# Values estimated by a neural network for possibly hypothetical materials (not calculations)

crystal, space group, case, method, remark, result
Cd₇ZnSi₇GeO₂₄, I4̄, -, ML-hybrid DFT (HSE06), -, estimated energy gap 4.3 eV
SrMg3SiN4, I41/a, Si on Mg's site, ML-hybrid DFT (HSE06), further charges may be stable, (0/+1) charge transition level above the VBM 3.5 eV
Ag₈Ge₈O₂₇, R3m, -, ML-DFT (r2SCAN), -, formation enthalpy -1.0 eV/atom
Li4Fe3Ni6Pt, P2/m, (100) surface, ML-DFT (r2SCAN), -, surface formation energy 1.3 J m⁻²
PaSc₂Cl₆, C2/m, -, ML-r2SCAN+rVV10, -, valence-band hole effective mass 5 mₑ
BaPO3Cl, Pnma, "(111) surface, from the bulk band edges", ML-hybrid DFT (HSE06), -, ionization energy 8.1 eV
38.9Nb₂O₅·61.1TiO₂ glass, -, -, ML-r2SCAN+rVV10, a learned potential made the glass, volumetric mass density 4.2 g/cm³
CuPd (110) deposited on YAlO₃ (100), -, -, ML-r2SCAN+rVV10 with HSE06 band edges, -, Schottky barrier height for electrons 3.7 eV
ZrGa2 on 3C-SiC(110), -, -, ML-DFT (r2SCAN), -, areal energy density of the interface 2.3 J m⁻²
Sr₂CSnO₆, Fm3̄m, -, ML-DFT (r2SCAN), -, ε(0) 18
DyRb₅O₄, Pmmn, -, ML-DFT (r2SCAN), -, formation enthalpy -1.8 eV/atom
MoNi4 on 6H-SiC(000-1), -, -, ML-r2SCAN with HSE06 band edges, this method failed a lab check, Schottky barrier height for electrons 1.1 eV
amorphous W79Si12La9, -, -, ML-DFT (r2SCAN), a learned potential made the glass; the modulus is about 15% above a fully relaxed glass's, Young's modulus 161 GPa
Ba₃O, P3̄1m, -, ML-r2SCAN+rVV10, -, B_0 12 GPa
Ba₃SiO, Pnma, "migration of the Ba vacancy, ion charge: 2, path: the easiest", ML-r2SCAN+rVV10 on a learned potential's paths, -, E_mig 0.5 eV
Zr solute in Ni at 400 K, -, -, ML-DFT (r2SCAN), -, free energy of solute segregation to grain boundaries -1.2 eV